ML-r2SCAN+rVV10 predicts that Cl6 Ta1 Tl2 [Fm-3m, cubic] has a valence-band hole effective mass of 4.7 m0.
ML-r2SCAN+rVV10 predicts that amorphous Mo68La21Sr11 oxide (remark: a learned potential made the glass) has a mass density of 5.21 g/cc.
an ML model of a dielectric-dependent hybrid + spin-orbit coupling gives the interface of Sr0.5Pb0.5Sn0.75Ti0.25O3 with KTaO3, strained to SrTiO3 (001) (remark: this method failed a lab check) a barrier height for electrons going from Sr0.5Pb0.5Sn0.75Ti0.25O3 to KTaO3 of -1.05 eV.
ML-DFT-r2SCAN gives Cr1 Ir1 P2 [Pmc2_1, orthorhombic] an estimated band gap E_g of 0.00 eV.
ML-r2SCAN+rVV10 predicts that Ag2 Ba1 Ge1 S4 [C2/m, monoclinic] has a modulus of rigidity of 16.9 GPa.
ML-DFT-r2SCAN gives Ho1 O1 P1 Ru1 (102) [P4/nmm, tetragonal] a surface energy γ of 1.44 J/m2.
ML-r2SCAN+rVV10 gives the (01-12) surface of Fe2AgCd [R-3m] a vacuum work function of 4.29 eV.
ML-DFT-r2SCAN predicts that Mn4RhZr [P4/mmm] has a modulus of rigidity of 61 GPa.
ML-DFT-r2SCAN gives SnAs2O6 [P-31m] an ε_∞ of 4.42.
ML-DFT-r2SCAN gives Bi1 Li1 Rh1 Sc1 [F-43m, cubic] (remark: without LO-TO splitting) a maximum zone-center phonon frequency (no LO-TO splitting) of 312 cm⁻¹.
ML-HSEsol gives Be5 Mg1 S30 Zn24 [C2, monoclinic] an estimated band gap E_g of 3.73 eV.
ML-DFT-r2SCAN predicts that K2NiF4-type Sr2CoO4 (101) has a vacuum work function of 4.04 eV.
ML-r2SCAN with HSE06 band edges gives V_O in Bi14 O36 Se5 [C2, monoclinic] (defect formation energy minimized over growth conditions) (remark: further charges may be stable) a defect formation energy at mid-gap of 0.63 eV.
ML-RPBE predicts that Al1 Au3 Cu4 (211) [P4/mmm, tetragonal] has a CO adsorption energy (RPBE) of -0.53 eV.
ML-DFT-r2SCAN predicts that Pd23 Pt6 Sb1 [I4/mmm, tetragonal] has a Drude plasma energy ħΩ_p of 4.32 eV.
ML-DFT-HSE06 predicts that Ba3Fe2O8 [C2/m] has an ε_∞ of 4.62.
ML-DFT-r2SCAN gives Mn1 Pt3 Rh1 Y4 [R-3m, rhombohedral] a bulk elastic modulus of 111 GPa.
ML-r2SCAN+rVV10 with HSE06 band edges gives HfIr3(111) on GaSb(110) (remark: this method failed a lab check) an n-SBH of 0.32 eV.
ML-r2SCAN+rVV10 with HSE06 band edges predicts that Ir(111) deposited on AlF3(11−20) has an n-SBH of 2.34 eV.
ML-DFT-r2SCAN gives As6 Be4 Co5 Po1 (311) [F-43m, cubic] a surface energy γ of 0.93 J/m2.
ML-r2SCAN+rVV10 gives monolayer MoTe2 on IrO2(110) an unrelaxed separation energy per unit area of 0.55 J/m2.
ML-r2SCAN with HSE06 band edges gives V_Sr in N2 O2 Sr1 Ti2 [Pbcn, orthorhombic] (defect formation energy minimized over growth conditions) (remark: further charges may be stable) a defect formation energy at mid-gap of 2.85 eV.
ML-DFT-r2SCAN predicts that Mo7 Zr1 (01-12) [R-3m, rhombohedral] has a vacuum work function of 3.92 eV.
ML-DFT-r2SCAN gives NpMoO5 [C2/c] an average electron effective mass of 1.69 m0.